Values estimated by a neural network for possibly hypothetical materials

formula  space group  theory  universal anisotropy
Pd7GeAs2  I4/mmm  ML-r2SCAN  0.78
orthorhombic Co$_3$V$_4$Nb$_2$As$_3$  Immm, no. 71  ML-r2SCAN  0.170
tetragonal Al$_2$Ru$_3$Hf  P4/mmm, no. 123  ML-r2SCAN  0.055
orthorhombic Zn$_2$Ca$_3$Fr$_6$H$_{16}$  Pnma, no. 62  ML-r2SCAN  0.173
Sc2AsSe  P63/mmc  ML-r2SCAN+rVV10  0.224
orthorhombic Sb$_3$N$_3$Br$_3$F$_3$  Cmc2$_1$, no. 36  ML-r2SCAN+rVV10  4.3
monoclinic Nb$_2$Hf$_3$C$_4$  C2/m, no. 12  ML-r2SCAN  0.163
LaNbZn4  P6/mmm  ML-r2SCAN  0.44
orthorhombic CrNb$_2$Si$_6$  C222, no. 21  ML-r2SCAN  0.044
cubic scandium antimonide  Fm$\bar{3}$m, no. 225  ML-r2SCAN+rVV10  0.97
hexagonal MnNb$_2$Ra$_3$O$_9$  P6$_3$mc, no. 186  ML-r2SCAN+U  0.189
cubic Ga$_5$ZnO$_8$  F$\bar{4}$3m, no. 216  ML-r2SCAN  0.37
tetragonal Sn$_2$PtBaSi  I4mm, no. 107  ML-r2SCAN  0.048
rhombohedral RuZr$_3$Se$_6$  R$\bar{3}$, no. 148  ML-r2SCAN  0.241
cubic AlNaPdMn  F$\bar{4}$3m, no. 216  ML-r2SCAN  1.45
Ca7Lu2Mn7SnS18  P1  ML-r2SCAN+rVV10  0.280